Rough figures, taken from calculations and perturbed at random.

The short answer is that the approximate DFT-HSE06 (3-/5-) charge transition level below the CBM for a P-on-Si substitution adjacent to the Si vacancy in β-Si3N4 (P6_3/m) (remark: P_Si–v_Si(-5) may not be converged; P_Si–v_Si can rearrange into a lower defect) is about 0.28 eV.
If approximate DFT-HSE06 is used for an Al-on-Si substitution adjacent to F at an interstitial site in α-quartz SiO2 (P3_221) (remark: Al_Si–F_i(0) can rearrange into a lower defect; Al_Si–F_i can rearrange into a lower defect), the resulting (0/-) charge transition level below the CBM is about 5.12 eV.
Approximate DFT-HSE06 (0/-) charge transition level below the CBM for P on Si's site next to a vacancy of Si in alpha-quartz SiO2 (P3221) (remark: P_Si–v_Si(-1) has rearranged away from the named sites; the host may rearrange around P_Si–v_Si(-1)): about 4.88 eV.
Here the (3+/+) charge transition level below the CBM for C on O's site next to N on O's site in beta-Ga2O3 (C2/m) is given by approximate DFT-HSE06 as about 1.90 eV.
For the (0/2-) charge transition level below the CBM of a Ge-on-Y substitution adjacent to H at an interstitial site in C-type Y2O3, approximate DFT-HSE06 yields 1.50 eV.
